Estimates for ideal, clean interfaces

Calculations on orthorhombic Nb₃B₄(001) grown on tetragonal LuVO₄(110) with ML-predicted r2SCAN+rVV10 (remark: this method failed a lab check: work of separation) yield a W_sep of 2.09 J/m2.
Calculations on tetragonal K₂MgH₄(001) grown on tetragonal LaOF(100) with ML-predicted r2SCAN+rVV10 yield a W_sep of 0.75 J/m2.
Calculations on hexagonal ZrB₂(101̄1) grown on cubic Sc₃InN(100) with ML-predicted r2SCAN+rVV10 yield a W_sep of 2.93 J/m2.
With ML-predicted r2SCAN+rVV10, we obtain for rhombohedral Sb(0001) grown on cubic RuAl(100) a W_sep of 3.31 J/m2.
Calculations on orthorhombic ScGe(001) grown on hexagonal Mg(101̄0) with ML-predicted r2SCAN+rVV10 yield a W_sep of 1.53 J/m2.
Calculations on orthorhombic NiGe(001) grown on cubic TaN(100) with ML-predicted r2SCAN+rVV10 yield a W_sep of 1.91 J/m2.
Calculations on tetragonal YB₄(001) grown on bcc Nb(100) with ML-predicted r2SCAN+rVV10 yield a W_sep of 5.03 J/m2.
Calculations on Fm-3m Al(110) on Pm-3m PrHg(110) with ML-predicted r2SCAN+rVV10 yield a W_sep of 2.03 J/m2.
With ML-predicted r2SCAN+rVV10, we obtain for R-3m RbHoSe2(10-14) on F-43m ZnTe(110) a W_sep of 0.4 J/m2.
With ML-predicted r2SCAN+rVV10, we obtain for Pm-3m ThTe(111) on P-3m1 CaO2H2(0001) (remark: this method failed a lab check: work of separation) a W_sep of 0.84 J/m2.
With ML-predicted r2SCAN+rVV10, we obtain for orthorhombic antiperovskite Sr₃SiO(010) grown on monoclinic ScTaO₄(010) a W_sep of 1.36 J/m2.
Calculations on P-3m1 PtSe2(0001) on P6/mmm NdGa2(10-11) with ML-predicted r2SCAN+rVV10 yield a W_sep of 1.15 J/m2.
Calculations on WC-type ZrTe(101̄1) grown on trigonal Ti₃O(101̄0) with ML-predicted r2SCAN+rVV10 yield a W_sep of 2.67 J/m2.
Calculations on cubic GaAs(110) grown on cubic BP(110) with ML-predicted r2SCAN+rVV10 yield a W_sep of 1.53 J/m2.
With ML-predicted r2SCAN+rVV10, we obtain for I-42m Cu2CdSiTe4(001) on Im-3 IrAs3(100) a W_sep of 0.66 J/m2.
With ML-predicted r2SCAN+rVV10, we obtain for bcc K(110) grown on monoclinic Lu₂WO₆(101) (remark: this method failed a lab check: work of separation) a W_sep of 0.94 J/m2.